None of the values below was calculated or measured; each is a machine-learned estimate of what the named method would yield. Some random noise has been added.

Next is Rh(111)/LaAlO3(10-14) (rhombohedral perovskite structure) with an amount of S equivalent to 0.45 ML between film and substrate (remark: this method failed a lab check: a work of adhesion's change between two substrates), where ML-r2SCAN+rVV10 puts the work of separation (relaxed separated slabs minus the joined interface, per unit area, with the impurity on its preferred side) at about 0.37 J/m².
ML-r2SCAN | one Cl atom in an interstitial position in the interfacial region of Er5Si3/Si(111) (remark: an idealized interface) | segregation energy per dopant atom | about -6.8 eV
The binding energy (neutral pair relative to its separate neutral parts, positive if bound) that ML-HSE06 assigns to germanium with In on the Ge sublattice sitting right next to interstitial Pt is 1.32 eV.
Entry for the 1NN complex of a single Nb atom replacing Si with Y substituting for Si in silicon (remark: all defects neutral): ML-HSE06 pairwise binding energy = 3.8 eV.
If you need the neutral binding energy (referenced to the two isolated neutral defects, positive if pairing is favoured) for the nearest-neighbour pair of substitutional Ca on the W site and an added Sc atom on top of the layer in monolayer WS2, ML-HSE06 gives 2.54 eV.
With the ML-HSE06 functional, the binding energy for one C atom in place of a host Se atom directly beside the Na_i defect in WSe2 (P63/mmc) (remark: all defects neutral) works out to 1.7 eV.
Result for an extra S atom between lattice sites sitting between the NiGe film and the Si(001) surface (remark: an idealized interface), ML-r2SCAN level, solute segregation energy (energy with the dopant at its preferred interface site less that with it in the semiconductor): about -3.57 eV.
For a system consisting of Ag(111) deposited over H impurities at 7.1e14 cm⁻² on Ta-ended TaN(10-11) (tungsten carbide structure) (remark: not checked against measurements), the ML-r2SCAN impurity-modified work of separation is 0.7 J/m2.
For reference, the ML-r2SCAN relaxed work of adhesion for Y2SiO5(-111) (X2 oxyorthosilicate structure) coated with W(110), with N at 9.2 atoms per nm² at the boundary (remark: not checked against measurements) is 0.9 J/m².
Going by ML-HSE06, the binding energy (drop in energy from two distant neutral defects to one neutral pair) for 4H-SiC with Ge occupying one Si site sitting right next to one P atom in place of a host C atom should be 1.2 eV.
ML-HSE06 | Fe at an interstitial site next to P on the S sublattice in bulk 2H-MoS2 (remark: all defects neutral) | defect-defect binding energy | 2.0 eV
For interstitial Mo at the interface between Eu and Ge(001) (remark: an idealized interface), ML-r2SCAN gives the segregation energy (energy change on moving the dopant from inside the semiconductor to its most stable interface site) as -4.0 eV.
We consider an extra Zr atom between lattice sites where Hf5Si3 meets Ge(001) (remark: an idealized interface), for which the ML-r2SCAN interfacial dopant segregation energy is -2.6 eV.
The ML-HSE06 functional places the neutral-pair binding energy for interstitial Mn next to the Sc-on-Si substitution in silicon at 2.2 eV.
